| Crystal | Symmetry | System | Theory | Remark | Result |
|---|---|---|---|---|---|
| (01-12) Na4AcY3As4H4 surface | #160 | - | ML-r²SCAN+rVV10 | - | surface formation energy 0.9 J/m^2 |
| Cu2HgGeS4 | I-42m | interstitial H, in the growth that favours it most | ML-r²SCAN with HSE06 band edges | further charges may be stable | energy of defect formation with the Fermi level at the gap centre 1.3 eV |
| Sr3CdCoO6 | #15 | - | ML-r²SCAN+U and PBEsol+U | - | static ε_r 15 |
| interface between ScPd and Cd2SeTe(001) | - | - | ML-r²SCAN with HSE06 band edges | this method failed a lab check | φ_Bn -0.2 eV |
| CdS0.5625Se0.4375/InAs0.125P0.75Sb0.125 on CdS0.5625Te0.4375(110) | - | - | ML-HSE06+SOC | this method failed a lab check | conduction band offset of InAs0.125P0.75Sb0.125 with respect to CdS0.5625Se0.4375 -0.1 eV |
| Li2MgCaF6 | #146 | - | ML-r²SCAN | - | electron effective mass m* 0.6 m_e |
| film of NiBr2(0001) (R-3m) on C(100) (Fd-3m) | - | - | ML-r²SCAN+rVV10 with HSE06 band edges | - | valence band offset of NiBr2 with respect to C -0.5 eV |
| K2U3OsO12 | #99 | - | ML-r²SCAN | - | predicted E_gap 0.5 eV |
| ZnO | #129 | O vacancy (v_O) diffusion, ion charge: -2, path: the easiest | ML-r²SCAN+rVV10 on a learned potential's paths | - | migration energy ΔE_m 1.2 eV |
| a-Zr-Ga-Si-O (cation ratio Zr:Ga:Si = 79:17:4) | - | - | ML-r²SCAN | a learned potential made the glass | ε(0) 21 |
| (001) Fe3C-type Pt3Si surface | - | - | ML-RPBE | - | DFT (RPBE) adsorption energy for H* -0.4 eV |
| a-Mg-Si-Pb-O (cation ratio Mg:Si:Pb = 80:11:9) | - | - | ML-r²SCAN+rVV10 | a learned potential made the glass | Young's modulus 107 GPa |
| Dy8CP6 | #225 | - | ML-r²SCAN, quasi-harmonic to first order | - | mean linear thermal expansion coefficient at room temperature from r2SCAN 8 ppm/°C |
| VGe2 on BeTe(001) | - | - | ML-r²SCAN | - | γ_int 1.2 J/m^2 |
| Ra2LaAsO6 | #225 | T = 300 K | ML-r²SCAN | - | κ_L (isotopically pure) 4 W/m-K |
| β-(AlxGa1−x)2O3 (x = 0.625)/β-(AlxGa1−x)2O3 (x = 0.375) heterostructure (substrate: β-Ga2O3(001)) | - | - | an ML model of a dielectric-dependent hybrid+SOC | this method failed a lab check | conduction band offset of β-Al0.75Ga1.25O3 with respect to β-Al1.25Ga0.75O3 -0.5 eV |
| Pd | - | dilute Te solute | ML-r²SCAN | - | enthalpy of dissolution of the solute from its elemental form -0.8 eV |
| amorphous Si-doped ZrO2 (16 cation % Si) | - | - | ML-r²SCAN with HSE06's shift | a learned potential made the glass; this method failed a lab check | predicted optical band gap (Tauc) 5.2 eV |
| Ti7O9N2 | #12 | - | ML-r²SCAN | - | predicted E_gap 0.0 eV |
| MoRh3 on AlGaAs2(001) | - | - | ML-r²SCAN with HSE06 band edges | this method failed a lab check | φ_Bn 1.0 eV |
| (100) Y5Sn2Te5 surface | #139 | - | ML-r²SCAN+rVV10 | - | E_vac − E_F 3.9 eV |
| HgSrCa2S4 | #167 | - | ML-HSE06 | - | predicted E_gap 2.7 eV |
| (021) Rh2GeO5 surface | #26 | - | ML-r²SCAN | - | valence band maximum below the vacuum level 5.7 eV |
| (10-4) ordered Al0.5In0.5BO3 surface | #2 | from the bulk band edges | ML-r²SCAN+U | - | valence band maximum below the vacuum level 7.9 eV |
| Co2FeSi(110) (Fm-3m)/SrTiO3(110) (Pm-3m) | - | - | ML-r²SCAN+rVV10 with HSE06 band edges | this method failed a lab check | φ_Bn 0.1 eV |
| InxGa1−xAs (x = 0.625)/Zn0.125Mg0.875S0.3125Se0.6875 heterostructure (substrate: Zn0.6875Cd0.3125Se(001)) | - | - | ML-HSE06+SOC | this method failed a lab check | valence band offset of In0.625Ga0.375As with respect to Zn0.125Mg0.875S0.3125Se0.6875 1.9 eV |
| amorphous Se oxynitride with 32% N | - | - | ML-r²SCAN | a learned potential made the glass | energy of formation per atom -1.0 eV per atom |
| (130) LaY2Rh surface | #63 | - | ML-r²SCAN | - | surface formation energy 0.9 J/m^2 |
| La3ScCo4HgO13 | P-1 | - | ML-r²SCAN+U | - | m_h* 2.9 m_e |
| amorphous aluminum hafnium silicon oxide (Al0.47Hf0.34Si0.19O1.765) | - | - | ML-r²SCAN | a learned potential made the glass | ε(0) 11 |
| film of CaAl4O7(100) (C2/c) on Ge(111) (Fd-3m) | - | - | ML-r²SCAN+rVV10 with HSE06 band edges | - | valence band offset of CaAl4O7 with respect to Ge -3.7 eV |
| I-4 ZnAl2Se4(100) on Fm-3m Pd(111) | - | - | ML-r²SCAN+rVV10 | this method failed a lab check | work of interfacial separation 1.8 J/m^2 |